{"formula": "amorphous Hf0.56Zr0.38Sr0.06O1.94", "xc": "ML-r²SCAN with HSE06's shift", "remark": "a learned potential made the glass; this method failed a lab check", "predicted Tauc bandgap E_g [eV]": 5.27}